These calculated values have been blurred a little, so none is exact

| Crystal | Symmetry | Case | Theory | Result |
|---|---|---|---|---|
| HfO2 | Pca21 | Si on Hf's site next to Sr on Hf's site | approximate HSE | complex binding energy for Si<sub>Hf</sub><sup>×</sup> + Sr<sub>Hf</sub>′′ -> (Si<sub>Hf</sub>–Sr<sub>Hf</sub>)′′ (energy released on pairing) 0.77 eV |
| 4H-SiC | P63mc | As on Si's site next to Sc on Si's site | approximate HSE | complex binding energy for n-type limit, E<sub>F</sub> = E<sub>c</sub> (energy released on pairing) 0.43 eV |